Estimated by a model fitted to DFT

ML-estimated r²SCAN+rVV10 run on Fm-3m DyH2(110) on I-43d Bi4Si3O12(110) (remark: this method failed a lab check: work of separation) finished: work of separation = 2 J/m²
ML-estimated r²SCAN+rVV10 run on Fm-3m CsF(100) on P63/m Si3N4(10-10) finished: work of separation = 1.4 J/m²
ML-estimated r²SCAN+rVV10 run on orthorhombic YCuS2(001) with a tetragonal CsN3(110) overlayer finished: work of separation = 0.4 J/m²
ML-estimated r²SCAN+rVV10 run on orthorhombic CsO(011) with an orthorhombic RuB2(110) overlayer (remark: this method failed a lab check: work of separation) finished: work of separation = 0.7 J/m²
ML-estimated r²SCAN+rVV10 run on spinel ZnRh2O4(110) with a bcc Cs(110) overlayer (remark: this method failed a lab check: work of separation) finished: work of separation = 1.6 J/m²
ML-estimated r²SCAN+rVV10 run on rhombohedral RbYS2(10-11) with a cubic YMg(110) overlayer (remark: this method failed a lab check: work of separation) finished: work of separation = 0.6 J/m²
ML-estimated r²SCAN+rVV10 run on rock-salt LiI(100) with a trigonal Mg3Nb6O11(01-12) overlayer finished: work of separation = 0.8 J/m²
ML-estimated r²SCAN+rVV10 run on Pm-3m ThRh3(110) on Pnma SrZrO3(001) (remark: this method failed a lab check: work of separation) finished: work of separation = 2.3 J/m²
ML-estimated r²SCAN+rVV10 run on tetragonal BiOCl(001) with a hexagonal Re(0001) overlayer (remark: this method failed a lab check: work of separation) finished: work of separation = 0.5 J/m²
ML-estimated r²SCAN+rVV10 run on cubic YZn(110) with a cubic HfRu(110) overlayer finished: work of separation = 3.1 J/m²
ML-estimated r²SCAN+rVV10 run on F-43m AgI(110) on F-43m TmNiSb(110) finished: work of separation = 1.5 J/m²
ML-estimated r²SCAN+rVV10 run on Pm-3m VIr3(110) on I4/mcm Cr5B3(101) finished: work of separation = 5.6 J/m²
ML-estimated r²SCAN+rVV10 run on tetragonal TiAl(101) with a trigonal Ta2C(0001) overlayer finished: work of separation = 4.6 J/m²
ML-estimated r²SCAN+rVV10 run on Rh(111) on Ti-terminated CaTiO3(010) (remark: this method failed a lab check: a work of adhesion's change between two substrates) finished: work of separation = 1.6 J/m²
ML-estimated r²SCAN+rVV10 run on tetragonal Ti5Te4(110) with a bcc Na(100) overlayer finished: work of separation = 0.6 J/m²
ML-estimated r²SCAN+rVV10 run on cubic Ba3SnO(110) with a hexagonal Hf5Ge3(10-10) overlayer finished: work of separation = 1.5 J/m²
ML-estimated r²SCAN+rVV10 run on 4H-CdBr2(0001) [4H polytype] with a chalcopyrite MgGeAs2(110) overlayer finished: work of separation = 0.2 J/m²
ML-estimated r²SCAN+rVV10 run on Pm-3m RuAl(110) on Pm-3m LiTl(110) finished: work of separation = 2.4 J/m²
ML-estimated r²SCAN+rVV10 run on tetragonal Ta3B2(100) with a CsCl-type TbZn(110) overlayer finished: work of separation = 3.5 J/m²
ML-estimated r²SCAN+rVV10 run on trigonal TiSe2(0001) with a monoclinic Pt6Si5(001) overlayer finished: work of separation = 1.4 J/m²
ML-estimated r²SCAN+rVV10 run on P4/mmm CoPt(101) on Cmcm ScSi(111) finished: work of separation = 3.3 J/m²
ML-estimated r²SCAN+rVV10 run on monoclinic MgMoO4(110) with a bcc Ta(100) overlayer (remark: this method failed a lab check: work of separation) finished: work of separation = 2.3 J/m²
ML-estimated r²SCAN+rVV10 run on rhombohedral CaCO3(10-11) with a cubic YPt3(111) overlayer (remark: this method failed a lab check: work of separation) finished: work of separation = 0.9 J/m²
ML-estimated r²SCAN+rVV10 run on bcc Na(110) with a CsCl-type HoHg(111) overlayer finished: work of separation = 1.1 J/m²